barium titanate/Ca₀.₅Pb₀.₅SnO₃ interface on AgNbO₃(001) by an ML model of a dielectric-dependent hybrid with spin–orbit coupling (remark: this method failed a lab check) => band offset CBM(second layer) − CBM(first layer) 0.88 eV